Output of a DFT surrogate for real and hypothetical materials (not simulated directly)

compound & symmetry & functional & remark & result \\
\hline
Al$_{7}$Na$_{3}$ & R$\bar{3}$m, No. 166 & ML-DFT (r2SCAN) & - & predicted bandgap energy 0.0 eV \\
Ho$_{2}$Pt$_{8}$Si & Amm2, No. 38 & ML-DFT (r2SCAN) & - & resistivity ρ at 300 K 36 μΩ·cm \\
interface of KTaO$_{3}$ with PbZrO$_{3}$ on PrScO$_{3}$(001) & - & an ML model of a dielectric-dependent hybrid + SOC & this method failed a lab check & band offset CBM(PbZrO$_{3}$) − CBM(KTaO$_{3}$) 0.5 eV \\
Hf$_{2}$Ni–Ge(110) interface & - & ML-r2SCAN with HSE06 band edges & this method failed a lab check & Schottky barrier Φ$_{n}$ 0.5 eV \\